Surrogate-model predictions

## TiAl₃ (112) [I4/mmm] with a ZrTe₃ (001) [P2₁/m] overlayer
ML-r²SCAN+rVV10 results
interfacial work of separation: 0.88 J/m^2

## InI (001) [Cmcm] with a ZnV₂O₆ (101̄) [C2/m] overlayer
ML-r²SCAN+rVV10 results
interfacial work of separation: 0.4 J/m^2

## As₂S₃ (010) [P2₁/c] with a GeTe (110) [Fm3̄m] overlayer
ML-r²SCAN+rVV10 results
interfacial work of separation: 0.34 J/m^2

## Fd-3m Ti2C(100) on Fm-3m CaTe(100)
ML-r²SCAN+rVV10 results
remark: this method failed a lab check: work of separation
interfacial work of separation: 0.99 J/m^2

## MoO₂ (100) [P4₂/mnm] with an Al (111) [Fm3̄m] overlayer
ML-r²SCAN+rVV10 results
interfacial work of separation: 2.53 J/m^2

## Fe(110) on SrVO3(110) (cubic perovskite structure)
ML-r²SCAN+rVV10 results
remark: this method has passed no lab check, and failed one on pairs that react
interfacial work of separation: 1.81 J/m^2

## Al (111) [Fm3̄m] with a Zr₂Se (010) [Pnnm] overlayer
ML-r²SCAN+rVV10 results
interfacial work of separation: 2.34 J/m^2

## R-3m KLuS2(10-14) on I-42m Cu2CdSiTe4(110)
ML-r²SCAN+rVV10 results
interfacial work of separation: 0.5 J/m^2

## Co₃O₄ (110) [Fd3̄m] with a CuAu₃ (110) [Pm3̄m] overlayer
ML-r²SCAN+rVV10 results
remark: this method failed a lab check: work of separation
interfacial work of separation: 2.06 J/m^2

## Pmmn Cu3Ge(001) on Fm-3m ErAs(100)
ML-r²SCAN+rVV10 results
interfacial work of separation: 1.71 J/m^2

## BaSiO₃ (001) [P2₁2₁2₁] with a FePt (101) [P4/mmm] overlayer
ML-r²SCAN+rVV10 results
remark: this method failed a lab check: work of separation
interfacial work of separation: 0.88 J/m^2

## Ti₅Al₂C₃ (0001) [R3̄m] with an IrO₂ (101) [P4₂/mnm] overlayer
ML-r²SCAN+rVV10 results
interfacial work of separation: 6.46 J/m^2

## SrSn₂As₂ (0001) [R3̄m] with a TiSi₂ (010) [Fddd] overlayer
ML-r²SCAN+rVV10 results
interfacial work of separation: 1.02 J/m^2

## Tl₂PtCl₆ (100) [Fm3̄m] with a Mo₃Ga (100) [Pm3̄n] overlayer
ML-r²SCAN+rVV10 results
remark: this method failed a lab check: work of separation
interfacial work of separation: 1.83 J/m^2

## Nb₅B₆ (010) [Cmmm] with a RhSi (110) [P2₁3] overlayer
ML-r²SCAN+rVV10 results
interfacial work of separation: 4.26 J/m^2

## Mg₂Sn (111) [Fm3̄m] with a LaZn (110) [Pm3̄m] overlayer
ML-r²SCAN+rVV10 results
remark: this method failed a lab check: work of separation
interfacial work of separation: 1.34 J/m^2

## I41md NbP(001) on C2/m TaTe2(20-1)
ML-r²SCAN+rVV10 results
interfacial work of separation: 2.11 J/m^2

## TlInS₂ (0001) [P6₃/mmc] with an Al₅C₃N (0001) [P6₃/mmc] overlayer
ML-r²SCAN+rVV10 results
interfacial work of separation: 0.28 J/m^2

## NaInS₂ (101̄4) [R3̄m] with a KTaO₃ (110) [Pm3̄m] overlayer
ML-r²SCAN+rVV10 results
interfacial work of separation: 0.6 J/m^2

## SrTe (100) [Fm3̄m] with a Ti₂N (111) [P4₂/mnm] overlayer
ML-r²SCAN+rVV10 results
remark: this method failed a lab check: work of separation
interfacial work of separation: 1.09 J/m^2

## MgAu (100) [Pm3̄m] with a C (0001) [P6₃/mmc] overlayer
ML-r²SCAN+rVV10 results
interfacial work of separation: 0.81 J/m^2

## SnO₂ (100) [P4₂/mnm] with a NdCd (110) [Pm3̄m] overlayer
ML-r²SCAN+rVV10 results
remark: this method failed a lab check: work of separation
interfacial work of separation: 3.53 J/m^2

## Pm-3m LuPd(100) on Fm-3m Co2MnGe(111)
ML-r²SCAN+rVV10 results
interfacial work of separation: 4.18 J/m^2

## SnSe₂ (0001) [P3̄m1] with a PtSn₂ (111) [Fm3̄m] overlayer
ML-r²SCAN+rVV10 results
remark: this method failed a lab check: work of separation
interfacial work of separation: 0.48 J/m^2

## NiS (101̄1) [R3m] with a Pt₃Si (111̄) [C2/m] overlayer
ML-r²SCAN+rVV10 results
interfacial work of separation: 2.43 J/m^2

## SrTiO₃ (110) [Pm3̄m] with a PdGa (110) [P2₁3] overlayer
ML-r²SCAN+rVV10 results
remark: this method failed a lab check: work of separation
interfacial work of separation: 1.27 J/m^2

## Nb₂AlC (0001) [P6₃/mmc] with a Cu₃Ge (100) [Pmmn] overlayer
ML-r²SCAN+rVV10 results
interfacial work of separation: 4.24 J/m^2

## Zn₂SnO₄ (010) [Imma] [spinel (110)] with a MgH₂ (100) [P4₂/mnm] overlayer
ML-r²SCAN+rVV10 results
interfacial work of separation: 2.72 J/m^2

## P6/mmm HfB2(0001) on P63/mmc Co(0001)
ML-r²SCAN+rVV10 results
interfacial work of separation: 4.89 J/m^2

## MoSe₂ (0001) [P6₃/mmc] with a PbF₂ (110) [Fm3̄m] overlayer
ML-r²SCAN+rVV10 results
interfacial work of separation: 0.28 J/m^2

## Ti₃SiC₂ (0001) [P6₃/mmc] with a SrSn (010) [Cmcm] overlayer
ML-r²SCAN+rVV10 results
interfacial work of separation: 1.79 J/m^2

## P4/mmm NbRu(111) on Pmn21 Cu2MgSiSe4(010)
ML-r²SCAN+rVV10 results
remark: this method failed a lab check: work of separation
interfacial work of separation: 2.15 J/m^2